Estimates, from a fitted model

# ML-estimated atomic volume [Å³]; ML-estimated formation enthalpy [eV atom⁻¹]
EuH5C4SN1.99Cl0.01O7 | 10.61 -1.18
Er7NCo4Ge12 | 17.77 -0.71
Ho0.95Dy0.05Br3 | 34.0 -2.17
TlFe3P3H4O12Br2 | 13.35 -1.75
Pr4BS3Br3N2 | 23.5 -2.03
La4PIO8 | 17.11 -3.46
CrZn5O8 | 12.29 -1.76
CaScGe | 23.8 -0.81
BaNi3V4O14 | 12.53 -2.23
GdO | 14.79 -3.13
AsSb2O2 | 18.97 -0.90
H8Li3SCl2O (P-1) | 12.05 -0.87
MnH2Si6TeO4 | 17.75 -1.12
SrZn2Bi2 | 28.7 -0.43
Al6N8O49 | 15.40 -0.79
Cu3P2Sr3WO14 | 13.10 -2.42
Ba2SiSb4S10 | 25.9 -0.92
Li2I2PdO7 (Imma) | 13.74 -1.00
KBi2CoSO4 | 17.75 -1.31
KCdP | 26.1 -0.48
KLiAs2O6 | 13.59 -1.82
BaZrIn2O6 | 13.56 -2.73
GdCrCo2Sb2S6 | 19.31 -0.86
RbPrO2 | 18.94 -2.86
Cu2Sn0.89Si0.11S3 | 19.85 -0.43
K3Ba3GaAs4 | 33.3 -0.92
Ag2LiVS4 (Fddd) | 22.4 -0.67
HoOs2B2 (I4/mmm) | 13.91 -0.47
CaNb2O3(VO4)2 | 14.15 -2.78
Ba3(GeAs2)2 | 30.5 -0.90
Cu2NH12Ge4Cl5 | 14.99 -0.38
Ta5Nb2GeB2C | 13.95 -0.62